Surrogate-model predictions (not first-principles results)

At the ML-DFT-r2SCAN level, SrCaB8O14 (space group Pmna) shows a constant-volume specific heat capacity at 298 K of 0.721 J g⁻¹ K⁻¹.
According to ML-DFT-r2SCAN, MnGeF6 (space group P312, trigonal) has a constant-volume specific heat capacity at 298 K of 0.667 J g⁻¹ K⁻¹.
At the ML-r2SCAN+rVV10 level, Si3F8 (space group P21/c, monoclinic) shows a constant-volume specific heat capacity at 298 K of 0.862 J g⁻¹ K⁻¹.
At the ML-DFT-r2SCAN level, GaTiNa6S6O2 (space group Cc, monoclinic) shows a constant-volume specific heat capacity at 298 K of 0.744 J g⁻¹ K⁻¹.